Crystal, Functional, Energy per unit area to separate the interface into unrelaxed slabs [J m-2]
Au(100)–monolayer ZrS2 interface, ML-r2SCAN+rVV10, 0.73
Pb(100)–monolayer α-In2Se3 (tetrahedral In down) interface, ML-r2SCAN+rVV10, 0.28
As(0001)–monolayer Sb2Te3 interface, ML-r2SCAN+rVV10, 0.29
Sb(01-12)–monolayer MoSi2N4 interface, ML-r2SCAN+rVV10, 0.31
ZrN(100)–monolayer PtTe2 interface, ML-r2SCAN+rVV10, 1.38
monolayer SnSe on Pt(100), ML-r2SCAN+rVV10, 2.66
monolayer PtSe2 on NbC(100), ML-r2SCAN+rVV10, 1.00
monolayer ZrS2 on Zr(0001), ML-r2SCAN+rVV10, 3.31
monolayer α-In2Se3 (octahedral In down) on Co(10-10), ML-r2SCAN+rVV10, 3.11
Ir(100)–monolayer ZrS2 interface, ML-r2SCAN+rVV10, 2.34
Ti(0001)–monolayer HfS2 interface, ML-r2SCAN+rVV10, 3.16
monolayer MoTe2 on Sb(0001), ML-r2SCAN+rVV10, 0.27
Ag(111)–monolayer antimonene interface, ML-r2SCAN+rVV10, 0.90
IrTe2–monolayer α-In2Se3 (tetrahedral In down) interface, ML-r2SCAN+rVV10, 0.28
IrO2(110)–monolayer SnO interface, ML-r2SCAN+rVV10, 2.11
monolayer GeS on NiTe2, ML-r2SCAN+rVV10, 0.36
Td-WTe2–monolayer TiS3 interface, ML-r2SCAN+rVV10, 0.30
TiC(100)–monolayer GaSe interface, ML-r2SCAN+rVV10, 0.40
monolayer GeS on Ti(10-10), ML-r2SCAN+rVV10, 5.53
NbSe2–monolayer SnSe interface, ML-r2SCAN+rVV10, 0.44
monolayer BiOBr on VSe2, ML-r2SCAN+rVV10, 0.24
TiSe2–monolayer Sb2Te3 interface, ML-r2SCAN+rVV10, 0.27
IrTe2–monolayer α-In2Se3 (octahedral In down) interface, ML-r2SCAN+rVV10, 0.33
monolayer SnSe2 on Rh(111), ML-r2SCAN+rVV10, 3.25
monolayer SnSe2 on Nb2CS2, ML-r2SCAN+rVV10, 0.26
ZrTe2–monolayer BiOI interface, ML-r2SCAN+rVV10, 0.22
monolayer GeSe on TiSe2, ML-r2SCAN+rVV10, 0.34
monolayer WSe2 on 1T-TaSe2, ML-r2SCAN+rVV10, 0.30
Mg(0001)–monolayer Bi2Te3 interface, ML-r2SCAN+rVV10, 0.68
AuAl2(111)–monolayer BiOI interface, ML-r2SCAN+rVV10, 0.34
monolayer PdS2 on CuZn(110), ML-r2SCAN+rVV10, 1.00
Ni(100)–monolayer PdS2 interface, ML-r2SCAN+rVV10, 2.70